Compound, Symmetry, Case, Theory, Result
rhombohedral Ge4Bi2Te7, R-3m, "(0001) slab, from the bulk band edges", ML-r²SCAN+rVV10, valence band maximum below the vacuum level 4.65 eV
monoclinic Ba2Bi2O5(100)/cubic rubidium sulfide (110) heterostructure, -, -, ML-r²SCAN+rVV10 with HSE06 band edges, valence band step from Rb2S to Ba2Bi2O5 -0.33 eV